{"compound": "TiAl(101) on ZnTiO3(0001) (ilmenite structure)", "method": "ML-r2SCAN+rVV10", "remark": "this method failed a lab check", "ideal work of separation (W_sep) [J/m²]": 1.76}
{"compound": "Re(0001)/Ti-terminated Ti3AlC2(0001) stack", "method": "ML-r2SCAN+rVV10", "remark": "this method failed a lab check", "ideal work of separation (W_sep) [J/m²]": 5.20}
{"compound": "Cr(110)/ZnAl2O4(001) stack", "method": "ML-r2SCAN+rVV10", "remark": "this method failed a lab check", "ideal work of separation (W_sep) [J/m²]": 1.41}
{"compound": "Pd(111)/zinc blende-type SiC(110) stack", "method": "ML-r2SCAN+rVV10", "remark": "this method failed a lab check", "ideal work of separation (W_sep) [J/m²]": 3.75}
{"compound": "RuAl(110)/α-silicon nitride-type Si3N4(10−10) stack", "method": "ML-r2SCAN+rVV10", "remark": "this method failed a lab check", "ideal work of separation (W_sep) [J/m²]": 2.67}
{"compound": "Sn(100) on B-ended MgB2(0001) (aluminium diboride structure)", "method": "ML-r2SCAN+rVV10", "remark": "this method failed a lab check", "ideal work of separation (W_sep) [J/m²]": 2.17}
{"compound": "Zr(0001)/SrHfO3(001) stack", "method": "ML-r2SCAN+rVV10", "remark": "this method failed a lab check", "ideal work of separation (W_sep) [J/m²]": 2.12}
{"compound": "V(110) on AlN(10−10) (wurtzite structure)", "method": "ML-r2SCAN+rVV10", "remark": "this method failed a lab check", "ideal work of separation (W_sep) [J/m²]": 3.26}
{"compound": "Hf(0001)/ZnGa2O4(001) stack", "method": "ML-r2SCAN+rVV10", "remark": "this method failed a lab check", "ideal work of separation (W_sep) [J/m²]": 2.99}
{"compound": "Sb(0001)/baddeleyite-type ZrO2(111) stack", "method": "ML-r2SCAN+rVV10", "remark": "this method failed a lab check", "ideal work of separation (W_sep) [J/m²]": 0.34}
{"compound": "CuPd(110)/BiOCl(001) stack", "method": "ML-r2SCAN+rVV10", "remark": "this method failed a lab check", "ideal work of separation (W_sep) [J/m²]": 0.57}
{"compound": "In(101)/MoSi-terminated Mo3Si(001) stack", "method": "ML-r2SCAN+rVV10", "remark": "this method failed a lab check", "ideal work of separation (W_sep) [J/m²]": 2.37}
{"compound": "Cr(110)/ReB2(10−10) stack", "method": "ML-r2SCAN+rVV10", "remark": "this method failed a lab check", "ideal work of separation (W_sep) [J/m²]": 5.07}
{"compound": "Pt(111)/N-terminated Ta2N(−12−11) stack", "method": "ML-r2SCAN+rVV10", "remark": "this method failed a lab check", "ideal work of separation (W_sep) [J/m²]": 4.25}
{"compound": "Pb(111)/MgWO4(−111) stack", "method": "ML-r2SCAN+rVV10", "remark": "this method failed a lab check", "ideal work of separation (W_sep) [J/m²]": 0.34}
{"compound": "Pt3Sn(111) on HfSiO4(101) (zircon structure)", "method": "ML-r2SCAN+rVV10", "remark": "this method failed a lab check", "ideal work of separation (W_sep) [J/m²]": 1.30}